Task: estimate the ML-r²SCAN result for YAlPd in Pnma.
Answer: reflectivity at the dip 46.2 %

Task: estimate the ML-r2SCAN+rVV10 result for Ag4Bi3La10Se13Ta4 in I-4m2.
Answer: reflectivity at the dip 29.7 %

Task: estimate the ML-r2SCAN+rVV10 result for intermetallic EuMnLa2 in I4/mmm.
Answer: reflectivity at the dip 54.7 %

Q: What does ML-r²SCAN give for intermetallic Sr3Pd4Al4 in Immm?
A: The reflectivity at the dip is 43.8 %.

Q: What does ML-r²SCAN give for Hf3Zr2Si3 in P63/mcm?
A: The reflectivity at the dip is 46.7 %.

Q: What does ML-r²SCAN give for intermetallic HfRuIr6 in P4/mmm?
A: The reflectivity at the dip is 62.0 %.

Q: What does ML-r²SCAN give for Pt12Mn3Ge in P4/mmm?
A: The reflectivity at the dip is 57.5 %.

Task: estimate the ML-r²SCAN result for barium indium phosphide (Ba4In2P) in I4/mmm.
Answer: reflectivity at the dip 34.0 %